Approximate values: calculated results with some random noise added.

Checked the approximate DFT (r2SCAN) binding energy (positive if they attract) (S_O(0) + Sn_Hf(0) → S_O–Sn_Hf(0)) for a tin–sulfur defect pair (Sn_Hf–S_O) in monoclinic HfO2 (remark: a level of S_O–Sn_Hf may be missing) and got about 0.94 eV.
Note on an interstitial copper atom at the interface of In0.5Al0.5As grown on (001)-oriented InP (1.43×10¹⁴ cm⁻²): energy relative to the main interface site (as an interstitial, in the interior of InP) with approximate hybrid DFT (HSE06) is 0.01 eV.
Here the binding energy (positive if they attract) (between neutral defects) for a chlorine–chlorine defect pair (Cl_Te–Cl_Te) in ZnTe (remark: the host may rearrange around Cl_Te–Cl_Te(0)) is given by approximate hybrid DFT (HSE06) as about 1.96 eV.
The approximate DFT (r2SCAN) value of the metastable transition level above valence band (+2/+1) for an indium–gallium defect pair (In_Cd–Ga_Cd) in CdTe is 0.96 eV.
